These calculated values have been blurred a little, so none is exact

{"compound": "diamond cubic Si", "space_group": "Fd-3m", "system": "indium in place of one silicon atom next to platinum at a silicon site", "method": "approximate HSE06", "transition level below conduction band (0/-1) [eV]": 1.14}
{"compound": "ferroelectric orthorhombic HfO2", "system": "N on O's site next to Si on Hf's site", "method": "approximate HSE06", "ε(+1/-1) measured down from the conduction band edge [eV]": 3.74}
{"compound": "wurtzite AlN", "space_group": "P63mc", "system": "1NN complex of a vacancy left by a missing N atom with the Y_Al substitutional defect", "method": "approximate HSE06", "energy of the -1/-2 transition below the conduction band bottom [eV]": 0.07}
{"compound": "HfZrO4", "space_group": "Pc", "system": "first-neighbour pair formed by the F-on-O substitution and W substituting for Hf, an ordered alloy", "method": "approximate HSE06", "charge transition level (+3/+2) below the conduction band minimum [eV]": 2.92}
{"compound": "alpha-Al2O3", "space_group": "R-3c", "system": "complex of calcium on the aluminum site and the oxygen vacancy", "method": "approximate HSE06", "remark": "at or just beyond a band edge in HSE06", "ε(-1/-2) measured down from the conduction band edge [eV]": -0.12}